# Values estimated by a neural network for materials that may not exist (not first-principles results)

Compound	Space group	System	Functional	Remark	Result
Ba3Mg2Ag7(0001) slab	R-3m, rhombohedral	-	ML-DFT (r2SCAN)	-	work function φ 2.2 eV
Na4Y9In3Te20	Pna21, orthorhombic	-	ML-r²SCAN+rVV10	-	estimated E_gap 1.1 eV
Cd2BeTe3	P42/mnm, tetragonal	-	ML-DFT (r2SCAN)	-	static dielectric constant κ 10
non-crystalline Si0.61Li0.21W0.18Ox	-	-	ML-r²SCAN+rVV10	a learned potential made the glass	elastic modulus (E) 54 GPa
a-Co0.5Zr0.22P0.21B0.07	-	-	ML-DFT (r2SCAN)	a learned potential made the glass	formation energy per atom -0.5 eV per atom
In8N7P	F-43m, cubic	N_In + In_N antisite pair, charge: 0	ML-r²SCAN+rVV10	-	defect formation energy E_form of a closely spaced antisite pair 6.7 eV
HfCuSi	P63mc, hexagonal	-	ML-DFT (r2SCAN)	without LO-TO splitting	highest-frequency Γ mode without LO–TO splitting 379 cm^-1
BaHf8NbY26BO5(001) slab	I4mm, tetragonal	-	an ML model of the study of adsorption in HSE06 (starting from r²SCAN's structures)	-	OH adsorption energy (HSE06) -2.1 eV
Zn3SeS2	Imm2, orthorhombic	-	ML-DFT (r2SCAN)	-	static dielectric constant κ 9
ordered CsRb0.5Li0.5BeBr4	P4/n, tetragonal	-	ML-r²SCAN+rVV10	-	hole effective mass m_h* 3 m_0
AuIn3	Pm-3m, cubic	-	ML-DFT (PBEsol)	-	incompressibility 59 GPa
InBa/hafnium silicate gate stack	-	-	ML-DFT (r2SCAN)	a learned potential made the glass; this method failed a lab check	EWF 3.6 eV